Surrogate-model predictions

When cubic TiIr3(100)/hexagonal Ti(10-10) is calculated with ML-r2SCAN+rVV10, the work of separation is 6.3 J/m2.
We ran ML-r2SCAN+rVV10 on monoclinic Nb6C5(11-1)/tetragonal CoPt(001) and found that its work of separation is 4 J/m2.
When B2 VTc(100)/trigonal SnSe2(0001) is calculated with ML-r2SCAN+rVV10 (remark: this method failed a lab check: work of separation), the work of separation is 3.7 J/m2.
When rhombohedral KLuS2(0001)/cubic ZnS(111)A is calculated with ML-r2SCAN+rVV10, the work of separation is 0.4 J/m2.
We ran ML-r2SCAN+rVV10 on orthorhombic V3B4(001)/WC-type MoP(0001) and found that its work of separation is 5.4 J/m2.
When bcc V(110)/cubic CoSi(110) is calculated with ML-r2SCAN+rVV10, the work of separation is 4.5 J/m2.
We ran ML-r2SCAN+rVV10 on R-3 Ba2BiSbO6(01-12) on Fm-3m RbF(100) and found that its work of separation is 0.5 J/m2.
We ran ML-r2SCAN+rVV10 on tetragonal Ni3P(110)/rutile IrO2(100) and found that its work of separation is 2.3 J/m2.
We ran ML-r2SCAN+rVV10 on B2 TbMg(100)/hexagonal MnAs(10-10) and found that its work of separation is 2.6 J/m2.
We ran ML-r2SCAN+rVV10 on cubic LaRu2(110)/cubic NaCl(110) (remark: this method failed a lab check: work of separation) and found that its work of separation is 0.8 J/m2.
We ran ML-r2SCAN+rVV10 on the K(110)/LaGaO3(120) interface (remark: this method failed a lab check: a work of adhesion's change between two substrates) and found that its work of separation is 0.8 J/m2.
We ran ML-r2SCAN+rVV10 on F-43m AlAs(110) on Cmce KO(110) and found that its work of separation is 0.8 J/m2.
We ran ML-r2SCAN+rVV10 on TaN(10-10) (P-6m2)/cubic MgAu(100) and found that its work of separation is 2.2 J/m2.
When I4/mmm WSi2(001) on P-6m2 WC(10-10) is calculated with ML-r2SCAN+rVV10, the work of separation is 3.6 J/m2.
We ran ML-r2SCAN+rVV10 on monoclinic MoO2(100)/tetragonal MnGa(001) and found that its work of separation is 2.5 J/m2.
We ran ML-r2SCAN+rVV10 on fcc Al(100)/enargite Cu3AsS4(110) (remark: this method failed a lab check: work of separation) and found that its work of separation is 1.4 J/m2.